Output of a DFT surrogate for materials that may not exist (not first-principles results):

Ru/Ga₂AsP(110) | ML-r2SCAN meta-GGA | interfacial energy 1.2 J/m^2
Sb3 Tc1 Th2 (Cm, no. 8) | ML-r2SCAN meta-GGA | formation energy -0.7 eV/atom
amorphous Si₂₈.₅Sr₁₀.₆O₄₇.₅N₁₃.₄ | an ML model of a learned potential | specific mass 3.1 g/cm^3
SbSiAsO6 (P312), neutral Si vacancy, Si-rich | ML-r2SCAN meta-GGA | formation enthalpy 11.3 eV
Al8 Fe4 U1 (I4/mmm, no. 139) | ML-DFT (PBEsol) | bulk resistivity at room temperature 49 micro-ohm cm
Al2 Ba1 Ca3 S8 Zn1 (Cm, no. 8) | ML-r²SCAN, quasi-harmonic to first order | direction-averaged linear expansion coefficient αL(300 K) computed with the r2SCAN functional 14 ppm/°C
SrCaGeTa4Si7O28 (P1) | ML-r²SCANh | predicted Eg 5.4 eV
AgInY4Se8 (F-43m), (110) surface, from the bulk band edges | ML-r2SCAN meta-GGA | ionisation energy 5.7 eV
Mg₂SiO₄(100) [Pnma] covered by CuAu₃(100) [Pm3̄m] | ML-r²SCAN+rVV10 with HSE06 band edges (remark: this method failed a lab check) | n-type barrier height 3.5 eV
amorphous Sr58N19B17Si6 oxide | ML-r2SCAN meta-GGA (remark: a learned potential made the glass) | static dielectric constant 11
Al4 O7 Sn1 (Pmn2₁, no. 31), at a temperature of 300 K | ML-r2SCAN meta-GGA | lattice thermal conductivity without isotope scattering 8 W/m-K
amorphous Sc0.7La0.3O1.5 on GaN | ML-r²SCAN with hybrid band edges (remark: a learned potential made the glass; this method failed a lab check) | conduction band discontinuity ΔEc (positive if higher in Sc₀.₇La₀.₃O₁.₅) 1.7 eV
Nb2 Pb1 Sb2 Si2 (I4/mmm, no. 139) | ML-r2SCAN meta-GGA | shear elastic modulus 42 GPa
Ag1 Al2 Pd5 (Cmmm, no. 65), (010) surface plane | ML-r2SCAN meta-GGA | surface energy σ 1.4 J/m^2
Ag3 Bi3 S8 Ti1 (R3̄m, no. 166) | ML-r2SCAN meta-GGA | electronic contribution to the dielectric constant from r2SCAN 15
BaCu on an amorphous HfO₂ substrate, interfacial oxygen 7 nm⁻² | ML-r2SCAN meta-GGA (remark: a learned potential made the glass) | work of separation with slabs frozen at the interface geometry 2.8 J/m^2
amorphous Ga-doped SiO₂ (14 cation % Ga) | ML-r²SCAN+rVV10 (remark: a learned potential made the glass) | modulus of elasticity 65 GPa
Al4 Mg2 N8 Sc2 Zn1 (P1̄, no. 2) | ML-HSE06 hybrid DFT | predicted Eg 3.8 eV
Mg1 Mo3 O10 (P2₁/c, no. 14) | ML-r²SCAN+U | static dielectric constant 15
CoSn₂/InP(001) | ML-r2SCAN meta-GGA | interfacial energy 0.6 J/m^2
In5 La1 Ni2 (Immm, no. 71) | ML-r2SCAN meta-GGA | ωp 4.4 eV
Cd1 Cu2 Ge1 S2 Te2 (C2, no. 5), (010) surface plane | ML-r²SCAN+rVV10 | ionisation energy 5.3 eV
RbPO3 (P21/c), interstitial Ni, in the growth that favours it most | ML-r²SCAN with HSE06 band edges (remark: further charges may be stable) | formation energy ΔEf with the Fermi level at the center of the bandgap 2.3 eV
a-SiO₂/a-HfO₂ interface with Ge–Ca oxide interlayer (cation ratio 75:25) | ML-r2SCAN meta-GGA (remark: a learned potential made the glass; this method failed a lab check; the HfO2 is largely crystalline) | gate threshold voltage shift -0.30 V